Machine-learning estimates, not calculations

| crystal | method | remark | ideal work of separation [J m⁻²] |
|---|---|---|---|
| Al(111) on Ti-ended Ti2AlN(0001) (211 MAX structure) | ML-predicted r2SCAN+rVV10 | this method has passed no lab check, and failed one on pairs that react | 3.99 |
| hexagonal Hf5Ge3(10-10) on orthorhombic Ir2Si(001) | ML-predicted r2SCAN+rVV10 | - | 4.84 |
| tetragonal BAsO4(100) on cubic SnF3(100) | ML-predicted r2SCAN+rVV10 | - | 0.44 |
| trigonal Sc2C(0001) on cubic Pd(111) | ML-predicted r2SCAN+rVV10 | - | 4.78 |